Source of all values: a machine-learned model estimating the named method's output, not calculations or measurements. Some random noise has been added.

In estimated DFT-HSE06, the binding energy (positive if they attract) (between neutral defects) associated with the Ag_i–Ta_Ge pair in germanium (Ge) is about 0.97 eV.
Property: binding energy of the complex (neutral defects, > 0 is attractive); system: the Mg-Co pair (Mg_Ge–Co_i) in zinc-blende SiGe (chemically ordered alloy); estimated DFT-HSE06 value: 1.97 eV.
Entry for the vacancy-centred MgPV cluster in diamond-cubic Ge (Fd3̄m): estimated DFT-HSE06 vacancy-dopant cluster binding energy (amount by which the neutral cluster lies below all its isolated neutral parts) = 3.42 eV.
We consider the Ca-Be pair (Ca_Ge–Be_Ge) in zinc-blende Si0.5Ge0.5 (F-43m, alloy in an ordered configuration), for which the estimated DFT-HSE06 binding energy of the complex (neutral pair from neutral constituents, energy cost of separating the pair) is about 1.3 eV.
Estimated DFT-HSE06 cumulative binding energy for a single As3AlV defect in diamond cubic Si (remark: all defects neutral): 6.4 eV.
For the O-Zr pair (O<sub>Si</sub>–Zr<sub>i</sub>) in silicon, the binding energy (neutral pair from neutral constituents, positive = bound) at the estimated DFT-HSE06 level of theory is 2.63 eV.
For a vacant site bordered by one P in substitutional positions in diamond cubic silicon (Fd-3m, #227) after capturing an interstitial hydrogen atom, the incremental binding energy (separate cluster and interstitial minus the combined complex, all neutral) at the estimated DFT-HSE06 level of theory is 2.2 eV.
For a W–Zr defect pair (W_Ge–Zrᵢ) in diamond-cubic germanium, the binding energy Eb for neutral defects (isolated defects minus complex) at the estimated DFT-HSE06 level of theory is 1.9 eV.
